ML estimates for real and hypothetical materials (not simulated directly).

When the MgPd/β-Ga2O3 (-201) interface is calculated with ML-DFT (r2SCAN), the interface energy per unit area is -1.34 J m⁻².